Neural-network predictions for materials that may not exist (not calculations):

Formula; Symmetry; System; Method; Isotopically pure lattice thermal conductivity [W/mK]
H37C24N7O7; P2/c; at 300 K; ML-r²SCAN; 1.4
K2NaInAs2; Ibam; at 300 K; ML-r²SCAN+rVV10; 1.6